About these data: all values are estimated by a machine-learned model of the named method and are neither calculated nor measured. Some random noise has been added.

In ML-HSE06, the neutral-pair binding energy (positive when the pair is more stable than its separate neutral parts) associated with the first-neighbour pair formed by Be occupying one Ge site and one Ca atom in place of a host Ge atom in SiGe, ordered as zinc blende (the real alloy is random) is 1.3 eV.
The table lists the ML-r2SCAN segregation energy (minimum dopant energy over interface sites minus its energy within the semiconductor) for YIn3 (relaxed from COD 1539399) on Si(110) with an extra S atom between lattice sites at the interface (remark: an idealized interface) as about -3.40 eV.
System: an interstitial Ag atom at the junction of CoSi and SiGe(110) (remark: an idealized interface); functional: ML-r2SCAN; energy of segregation (dopant at the optimal interface site minus dopant in the semiconductor): -2.1 eV.
ML-r2SCAN+rVV10 predicts the relaxed separation work (lower of the values for leaving the impurity on the film or on the substrate) for the W(110)/TiSi-ended Mn5Si3-type Ti5Si3(10-11) stack with H impurities at 9.8e14 cm⁻² between the layers (remark: this method has passed no lab check, and failed one on pairs that react) to be 3.0 J/m².
Modelling the complex formed when Mn at an interstitial site joins the dopant-decorated vacancy P3V in germanium (remark: all defects neutral) with ML-HSE06, one finds that the interstitial trapping energy is about 4.09 eV.
In this work, the relaxed separation energy per unit area for Ag(111) on baddeleyite-type ZrO2(-111) with 7.5 S atoms per square nanometre between them (remark: not checked against measurements) at the ML-r2SCAN level is about 0.1 J/m².
When an interstitial Cl atom at the interface of Si(001) with an overlayer of amorphous Hf2La2O7 (remark: an idealized interface; a learned potential made the glass) is treated with ML-r2SCAN, the segregation energy is -3.4 eV.
For an overlayer of Os(0001) on β-gallia-type Ga2O3(100) with 1.1e15 C atoms per square centimetre at the buried interface (remark: not checked against measurements), we find the ML-r2SCAN interfacial work of separation (both surfaces relaxed, impurity retained by the one that binds it more strongly) to be 0.19 J/m².
Here the pair binding energy (energy of the isolated neutral defects minus that of the neutral pair) for substitutional Si on the Ce site paired with the Nb_i defect at nearest-neighbour distance in fluorite CeO2 is given by ML-HSE06 as about 2.0 eV.
Next is zircon, ZrSiO4 containing a single Au interstitial and an interstitial S atom as nearest neighbours, where ML-HSE06 puts the binding energy (energy released when two neutral defects form a neutral pair) at about 1.5 eV.
Note on a single F interstitial directly beside an extra Ti atom between lattice sites in 4H-SiC: neutral-state binding energy with ML-HSE06 is 3.1 eV.
With exchange and correlation described by ML-HSE06, the neutral-pair binding energy (positive when the pair is more stable than its separate neutral parts) for a single F atom replacing O directly beside a vacancy left by a missing O atom in MgO is 0.64 eV.
Next is a defect pair in ZnTe with Li on the Zn sublattice next to N on the Te sublattice (remark: all defects neutral), where ML-HSE06 puts the defect-defect binding energy at 0.9 eV.
The ML-r2SCAN work of separation (relaxed, with the impurity staying on whichever surface gives the lower energy) for Pt3Sn(111)/fluorite-type CaF2(111) with a sheet density of 2.2e14 N atoms per cm² between film and substrate (remark: not checked against measurements) is 0.3 J/m².
Density functional theory with ML-r2SCAN puts the bulk-to-interface transfer energy (dopant energy at the best interface site minus that in the semiconductor) for the Pt interstitial at the buried interface of Sb-covered Ge(001) (remark: an idealized interface) at about -2.2 eV.
